compound, symmetry, theory, remark, result
PtSi(011) covered by RuAl(110), -, ML-r2SCAN+rVV10, this method failed a lab check, ideal work of separation (W_sep) 3.26 J m⁻²
Ti₄Mn₃Nb₂Co₅Sn₂, Pmm2, ML-HSE06, -, estimated electronic band gap 0.00 eV